Estimates for ideal, clean interfaces

hexagonal Co(10$\bar{1}$0)/cubic Yb(111)
functional: ML-r²SCAN+rVV10
work of separation per unit area: 2.9 J/m²

monoclinic Pt$_{3}$Si(11$\bar{1}$)/orthorhombic SrCaGe(001)
functional: ML-r²SCAN+rVV10
remark: this method failed a lab check: work of separation
work of separation per unit area: 2.4 J/m²

cubic TaC(100)/cubic LuMg(110)
functional: ML-r²SCAN+rVV10
work of separation per unit area: 2.7 J/m²

cubic HfN(100)/WC-type ZrTe(11$\bar{2}$0)
functional: ML-r²SCAN+rVV10
work of separation per unit area: 1.6 J/m²

cubic AuZn(100)/cubic Pd$_{16}$S$_{7}$(110)
functional: ML-r²SCAN+rVV10
work of separation per unit area: 3.1 J/m²

tetragonal Ti$_{4}$O$_{5}$(001)/β′-TaRu(101)
functional: ML-r²SCAN+rVV10
work of separation per unit area: 3.1 J/m²

C49 ZrSi$_{2}$(010)/tetragonal MnGa(001)
functional: ML-r²SCAN+rVV10
work of separation per unit area: 3.7 J/m²

orthorhombic Ge$_{2}$ON$_{2}$(110)/orthorhombic Ca$_{2}$SiO$_{4}$(010)
functional: ML-r²SCAN+rVV10
work of separation per unit area: 2.3 J/m²